Estimates for ideal, clean interfaces

cubic V3Sb(110) deposited on rhombohedral CsGeI3(11-20)
functional: estimated r2SCAN+rVV10
remark: this method failed a lab check: work of separation
W_sep: 2.2 J/m2

Cmc21 Bi2GeO5(110) on P63/mmc LaSeF(10-12)
functional: estimated r2SCAN+rVV10
W_sep: 1.5 J/m2